compound	theory	remark	result
Y0.5Bi0.5Al0.5Lu0.5O3/Ca0.5Pb0.5Hf0.25Ge0.75O3, (001) orientation, at the in-plane lattice constant of SrZr0.25Ti0.75O3	an ML model of a dielectric-dependent hybrid with spin–orbit coupling	this method failed a lab check	valence band step from Ca0.5Pb0.5Hf0.25Ge0.75O3 to Y0.5Bi0.5Al0.5Lu0.5O3 0.15 eV
Y0.5Bi0.5ScO3/NaSbO3, (001) orientation, at the in-plane lattice constant of SrTiO3	an ML model of a dielectric-dependent hybrid with spin–orbit coupling	this method failed a lab check	valence band step from NaSbO3 to Y0.5Bi0.5ScO3 1.79 eV
β-Al1.25In0.25Ga0.5O3/β-Al0.75In0.25GaO3, (001) orientation, at the in-plane lattice constant of β-Ga2O3	an ML model of a dielectric-dependent hybrid with spin–orbit coupling	this method failed a lab check	valence band step from β-Al0.75In0.25GaO3 to β-Al1.25In0.25Ga0.5O3 -0.18 eV
Sr0.5Ca0.5TiO3/La0.5Y0.5LuO3, (001) orientation, at the in-plane lattice constant of Ba0.5Pb0.5SnO3	an ML model of a dielectric-dependent hybrid with spin–orbit coupling	this method failed a lab check	valence band step from La0.5Y0.5LuO3 to Sr0.5Ca0.5TiO3 -0.03 eV